Surrogate-model predictions for known or invented materials

At the ML-r2SCAN+rVV10 level, InCu5Te4 (Pm) shows an estimated bandgap energy of 0.00 eV. According to ML-DFT-r2SCAN, PtY3Si3 (C2/m) has an estimated bandgap energy of 0.00 eV. According to ML-DFT-r2SCAN, LuZn8Co15S32 (R3m) has an estimated bandgap energy of 0.77 eV. According to ML-DFT-r2SCAN, CrVC2 (Cmcm) has an estimated bandgap energy of 0.00 eV. According to ML-DFT-r2SCAN, ZrTaNb4Sn2 (P-4m2) has an estimated bandgap energy of 0.00 eV. At the ML-DFT-r2SCAN level, WPdCo2Fe2 (Amm2) shows an estimated bandgap energy of 0.00 eV. According to ML-r2SCAN+U, MoCeBa2O6 (I4/m) has an estimated bandgap energy of 0.97 eV. According to ML-DFT-r2SCAN, Hf8As2Cr (P-3m1) has an estimated bandgap energy of 0.00 eV. At the ML-r2SCAN+rVV10 level, BaSrBe4N4 (I4/mcm) shows an estimated bandgap energy of 1.82 eV. According to ML-DFT-r2SCAN, PbSr5O6 (C2/m) has an estimated bandgap energy of 3.44 eV. At the ML-r2SCAN+rVV10 level, MgH2Cl2 (C2/m) shows an estimated bandgap energy of 6.55 eV. At the ML-DFT-r2SCAN level, Ru6PdLa2 (P63/m) shows an estimated bandgap energy of 0.00 eV.